{"formula": "CoNi5", "sg": "Cmmm", "case": "(100) surface", "xc": "ML-r2SCAN", "surface energy [J/m²]": 2.54}
{"formula": "FeN", "sg": "P4₂/mnm", "case": "(100) face", "xc": "ML-r2SCAN", "ionization potential [eV]": 4.59}
{"formula": "BaZnSn₄", "sg": "Cmcm", "xc": "ML-r2SCAN", "plasma frequency [eV]": 4.54}
{"formula": "MnSn₂O₆", "sg": "P4₂/mnm", "xc": "ML-r2SCAN", "predicted band gap [eV]": 1.43}
{"formula": "single-layer gallium telluride/cobalt(10-10)", "xc": "ML-r²SCAN+rVV10", "unrelaxed work of separation [J/m²]": 1.02}
{"formula": "As₇₈Se₂₂ glass", "xc": "ML-r²SCAN+rVV10", "remark": "a learned potential made the glass", "density [g/cm³]": 4.67}
{"formula": "TaGa₅Te₃As₄", "sg": "I4₁md", "xc": "ML-r2SCAN", "predicted band gap [eV]": 0.17}
{"formula": "6H-Ba₃NiRu₂O₉", "xc": "ML-r²SCAN+U", "predicted band gap [eV]": 1.39}
{"formula": "ordered Ti₀.₅Zr₀.₅O₂", "sg": "P2/c", "case": "Tiᵢ", "xc": "ML-r²SCAN with HSE06 band edges", "remark": "further charges may be stable", "transition level above valence band (+1/0) [eV]": 4.03}
{"formula": "BaAl₂Te₄", "sg": "I4/m", "xc": "ML-HSE06", "predicted band gap [eV]": 2.38}
{"formula": "yttrium in silver at 500 K", "xc": "ML-r2SCAN", "free energy of segregation to grain boundaries [eV]": -0.43}
{"formula": "β-Ca", "case": "dilute Co impurity", "xc": "ML-r2SCAN", "heat of solution from its element [eV]": 1.10}
{"formula": "Sc3WO6Cl3", "sg": "P63/m", "case": "at 300 K", "xc": "ML-r2SCAN", "isotopically pure lattice thermal conductivity [W/(m K)]": 2.98}
{"formula": "dicobalt silicide deposited on silicon(110), with P segregated at the interface", "xc": "ML-r2SCAN", "interface energy [J/m²]": 0.46}
{"formula": "Li₈Y₃Cr₃Sb₂Se₁₆", "sg": "P2₁/c", "xc": "ML-r2SCAN", "hole mass [m_e]": 1.28}
{"formula": "NaCuAl₂Te₄", "sg": "I-42m", "case": "300 K", "xc": "ML-r²SCAN+rVV10", "isotopically pure lattice thermal conductivity [W/(m K)]": 2.45}